Estimates, from a fitted model

# ML-estimated electron affinity [electronvolts]; ML-estimated Debye θ [K]; ML-estimated volume per atom [Å³ per atom]; ML-estimated bulk modulus K [gigapascals]; ML-estimated hardness H [GPa]
ZrNa6NSnI3: 1.97 190 28 22.4 1.45
CsRbF2: -0.78 200 24 27.0 0.430
KCl0.85F0.15: 0.45 240 29 19.7 0.131
La3PSb3In: 3.37 240 30 63 3.34
CsK1.98Rb0.02Sb: 1.04 150 40 15.2 0.60
ordered Sr0.6Ca0.4Te: 2.57 220 35 38.2 1.52
LiCa2BiS4: 3.20 290 23 48.4 1.97
SnH5CI1.6Br1.4N2: 3.90 150 19.3 10.3 1.02
AgCs: 1.68 95 45 8.7 0.498
GdCsSF2: 1.26 250 23 49.3 2.45
CH6NSnF3: 2.39 250 10.1 15.5 1.00
Tl1.96S0.9O0.1: 3.29 100 28 18.3 0.329
CdAgCl3: 3.94 160 23 29.2 0.421
Sr0.15Ba0.85O: 0.76 290 20 77 3.90
H30Te2CdN10Br10: 3.23 200 13.9 15.2 0.66
S0.75Se0.25: 3.81 170 26 10.5 0.63
GeH6CCl3O3: 2.70 220 14.0 10.6 0.89
K0.99Rb0.01Cl: 0.62 230 31 18.0 0.090
Zn1.5Sn0.5N2: 4.33 460 12.4 147 8.2
CH6NSiF3: 1.15 300 9.5 13.3 1.21
SrGe2Se5: 3.94 200 27 29.7 1.88
Tb3Mg0.35SiHg0.15S7: 3.65 300 21 73 4.54
P0.1As0.9: 4.18 250 22 37.8 2.23
Ca3Ga2As4: 2.99 290 24 53 4.45
Eu2LiCCl3N2: 2.76 240 19.4 38.7 2.44
Zn1.8Sn0.2N2: 3.86 480 11.7 151 7.7
CeC6N9: 3.10 330 14.4 34.2 4.29
Br3GeH5N2Sn: 3.36 170 18.4 12.7 1.10
AsCl5: 4.85 150 29 7.6 0.64
K2GeZnSe4: 3.46 200 27 22.8 1.30
PtLiK2Cl5: 3.70 190 25 18.0 0.98